A fitted model's guesses for known or invented materials.

Compound & Space group & Functional & Result \\
\hline
Cs6KEuFe2PSe10 & P-1 & ML-r2SCAN+rVV10 and r2SCAN & integrated intensity of the strongest infrared absorption band 392 km/mol \\
Cs4PoTe & P4/mmm, No. 123 & ML-r2SCAN+rVV10 shifted to the HSE06 gap & refractive index at 589 nm (E ⊥ c) 2.11 \\